Calculated results with some random noise added

monoclinic HfO2, complex of Sr at a Hf site and Zr at a Hf site
functional: approximate HSE06
remark: the host may rearrange around Sr_Hf–Zr_Hf(+1); the host may rearrange around Sr_Hf(+1)
energy released by the reaction Sr_Hf(+1) + Zr_Hf(0) → Sr_Hf–Zr_Hf(+1): -0.56 eV

4H-SiC, nearest-neighbour pair of the Cl-on-C substitution and the Mg_Si substitutional defect
functional: approximate HSE06
energy released by the reaction Cl_C(+1) + Mg_Si(-2) → Cl_C–Mg_Si(-1): 2.45 eV